Surrogate-model predictions

orthorhombic YGe (111) covered by hexagonal TaS2 (0001)
functional: ML-predicted r²SCAN+rVV10
ideal work of separation: 1.5 J/m2

P63/mmc WSe2(0001) on Pnnm InS(010)
functional: ML-predicted r²SCAN+rVV10
ideal work of separation: 0.2 J/m2